Predictions of a model fitted to DFT.

[ML-r2SCAN+rVV10] rhombohedral Al2V2S5 in No. 166: density of states effective mass of holes = 5.8 m_e
[ML-r²SCAN] monoclinic Ag2ZrSe2S in No. 12: density of states effective mass of holes = 1.03 m_e